These calculated values have been blurred a little, so none is exact

{"compound": "monoclinic HfO2", "space_group": "P21/c", "system": "La on Hf's site next to Y on Hf's site", "method": "approximate HSE06", "remark": "the host may rearrange around La_Hf–Y_Hf(0)", "binding energy, neutral complex from neutral partners [eV]": 0.81}
{"compound": "zinc-blende GaAs", "system": "complex of substitutional Cu on the Ga site and the In_Ga substitutional defect at nearest-neighbour separation", "method": "approximate HSE06", "E_B (neutral) [eV]": -0.04}
{"compound": "diamond cubic Si", "space_group": "Fd-3m", "system": "complex of an Al_Si substitution and a B_Si substitution", "method": "approximate HSE06", "remark": "Al_Si–B_Si(0) may not be converged", "binding energy (positive if they attract) (between neutral defects) [eV]": 0.2}
{"compound": "monoclinic ZrO2", "system": "La on Zr's site next to Sc on Zr's site", "method": "approximate HSE06", "remark": "the host may rearrange around La_Zr–Sc_Zr(+1); a lower state of La_Zr–Sc_Zr(+1) may be missing; the host may rearrange around La_Zr(+2); the host may rearrange around Sc_Zr(+1)", "Fermi-level-dependent binding energy at the host's own trapped hole's level [eV]": 1.88}